Machine-learning estimates, not calculations

Compound, Functional, Work of separation [J/m²]
Fddd BaAu2P4(001) on R-3m Th3N4(0001), ML-estimated r²SCAN+rVV10, 1.3
LaZn (111) (Pm-3m)/Ni3N (0001) (P6_322), ML-estimated r²SCAN+rVV10, 3.19